crystal, symmetry, system, method, remark, trap level E_t − E_v (+/0) [eV]
double perovskite Sr2CaMoO6, -, hydrogen interstitial defect, ML-r2SCAN with HSE06 band edges, further charges may be stable, 3.18
In2Ti2O7, C2/m, zinc dopant on a titanium site, ML-DD-RSH-CAM, further charges may be stable, 2.16
SrHfN2, R-3m, titanium dopant on a hafnium site, ML-DD-RSH-CAM, further charges may be stable, 0.01
BaW2O7, P-3, tungsten antisite on the barium site, ML-HSE06, further charges may be stable, 3.77
RbCeZnTe3, Cmcm, cerium antisite on the rubidium site, ML-r2SCAN+rVV10 with HSE06 band edges, further charges may be stable, 1.87
Li2ScIO6, R3, iron dopant on a scandium site, ML-r2SCAN with HSE06 band edges, further charges may be stable, 1.24
La3ZnAlS7, P63, iron dopant on a zinc site, ML-r2SCAN with HSE06 band edges, further charges may be stable, 1.33
HgCdS2, Pna21, lanthanum dopant on a mercury site, ML-HSE06, further charges may be stable, 1.32